Rough figures, taken from calculations and perturbed at random

With approximate HSE06, we obtain for the 1NN complex of Sr occupying one Hf site with a single H interstitial in monoclinic HfO2 (remark: the host may rearrange around Sr_Hf–H_i(+1); the host may rearrange around Sr_Hf(0)) a binding energy for Sr_Hf(0) + H_i(+1) → Sr_Hf–H_i(+1) of 0.21 eV.

Calculations on the V_N defect with the Ga-on-Al substitution as its nearest neighbour in wurtzite AlN with approximate HSE06 yield a complex binding energy for total charge +3 of 0.37 eV.

With approximate HSE06, we obtain for one F atom in place of a host C atom with the Be-on-Si substitution as its nearest neighbour in 4H-SiC a binding energy (positive if they attract) (Fermi level at the valence band's top) of 3.23 eV.

With approximate HSE06, we obtain for substitutional Ge on the Si site and the Ge-on-Si substitution side by side in α-quartz SiO2 (P3221) a pair binding energy at total charge 0 of -0.04 eV.